ML-r²SCAN predicts that the (51$\bar{2}$) facet of ClF$_5$Sr (Cm) has a surface formation energy of 0.22 J/m².
ML-r²SCAN gives the (11$\bar{2}$1) facet of CCe$_5$Ge$_3$ (P6$_3$/mcm) a surface formation energy of 0.98 J/m².
ML-r2SCAN+rVV10 gives the (111) facet of Cl$_3$EuI$_3$La (C2/c) a surface formation energy of 0.22 J/m².
ML-r²SCAN predicts that the (100) surface of YRh2Si2 (I4/mmm) has a surface formation energy of 1.90 J/m².